Estimates, from a fitted model

# ML-estimated fundamental band gap [eV]; ML-estimated formation enthalpy [eV/atom]; ML-estimated Debye temperature Θ_D [K]; ML-estimated highest phonon frequency [cm⁻¹]
Rb2BiCl6 (Fm-3m): 2.76, -1.56, 144, 290
KSc0.94Gd0.06Ti2O6: 3.34, -3.30, 569, 840
Cu0.02Ag4.98PS4Cl2: 2.69, -0.39, 161, 540
RbFe0.1V0.9O3: 1.95, -2.37, 271, 970
ErAs2BiO8: 3.74, -2.02, 369, 880
Se0.78Te0.22: 1.42, -0.01, 158, 230
CsGa3O5: 4.62, -2.21, 353, 840
Cs3Bi1.16Sb0.84Br9: 2.40, -1.32, 125, 210
Si0.9Sn0.1Sb: 0.94, 0.01, 233, 390
F3H9N3Sb: 4.95, -0.82, 262, 2800
Ga5SSb3Sn: 0.60, -0.27, 257, 320
K4H7C5O8: 5.25, -1.16, 315, 3000
Bi1.6Sb0.4Al2Ag2Se3Cl8: 2.04, -1.03, 158, 460
AsCa2HO5: 5.40, -2.45, 434, 2000
Cl6Cs4Sn: 4.10, -1.95, 126, 200
BiLiSe2: 0.21, -0.73, 204, 220